Rough figures, taken from calculations and perturbed at random.

The short answer is that the approximate r2SCAN+rVV10 with HSE06 band edges ΔE$_c$ (HfSeS relative to PdSe$_2$) for HfSeS on PdSe2 is about -1.06 eV.
This section concerns 1L-Mg(OH)$_2$/1L-SnSb$_2$Te$_4$, whose ΔE$_c$ (Mg(OH)$_2$ relative to SnSb$_2$Te$_4$) in approximate r2SCAN+rVV10 with HSE06 band edges is about 3.39 eV.
The approximate r2SCAN+rVV10 with HSE06 band edges prediction for the ΔE$_c$ (WSe$_2$ relative to HfNCl) of 1L-WSe$_2$/1L-HfNCl is 0.72 eV.
The ΔE$_c$ (PbI$_2$ relative to In$_2$Se$_3$-down) that approximate r2SCAN+rVV10 with HSE06 band edges assigns to 1L-PbI$_2$/1L-In2Se3-down is about 0.2 eV.
The ΔE$_c$ (MoTeS relative to HgI$_2$) that approximate r2SCAN+rVV10 with HSE06 band edges assigns to 1L-MoTeS/1L-HgI$_2$ is about -0.94 eV.
